Crystal & Symmetry & Functional & Resistivity ρ at 300 K [μΩ cm] \\
\hline
Fe$_{2}$Ge$_{3}$NiZr & P-62m, hexagonal & ML-r2SCAN meta-GGA & 82 \\
Cd$_{2}$Sr & P6$_{3}$/mmc, hexagonal & ML-r2SCAN meta-GGA & 31.6 \\
Y5Tl2B8 & Fm-3m & ML-r2SCAN meta-GGA & 59 \\
Pr7Ti3 & P63mc & ML-r2SCAN meta-GGA & 291 \\
BCa$_{2}$N & C2/m, monoclinic & ML-PBEsol with spin–orbit coupling & 22.9 \\
AgGa$_{14}$Sn$_{4}$Zn$_{2}$ & Pm, monoclinic & ML-PBEsol with spin–orbit coupling & 28.1 \\
Ba$_{2}$H$_{9}$LiNi$_{3}$ & P-3m1, trigonal & ML-GGA-PBEsol & 7.7 \\
Fe$_{4}$LaZr$_{3}$ & Pm-3m, cubic & ML-GGA-PBEsol & 28.0 \\
HfTi3Bi & C2/m & ML-r2SCAN meta-GGA & 169 \\
B$_{2}$Ce$_{3}$P$_{2}$ & Cmmm, orthorhombic & ML-r2SCAN meta-GGA & 69 \\
EuHgPb & P63mc & ML-PBEsol with spin–orbit coupling & 70 \\
Y3Co2Ni & P4/mmm & ML-r2SCAN meta-GGA & 14.6 \\
Fe7Ge & Fmm2 & ML-r2SCAN meta-GGA & 27.1 \\
Co3Ni3C & P-3m1 & ML-r2SCAN meta-GGA & 30.0 \\
ordered InGe$_{0.25}$Si$_{0.75}$ & P2$_{1}$/m, monoclinic & ML-GGA-PBEsol & 31.2 \\
Cu$_{3}$PtTiTm & P-4m2, tetragonal & ML-PBEsol with spin–orbit coupling & 43.3 \\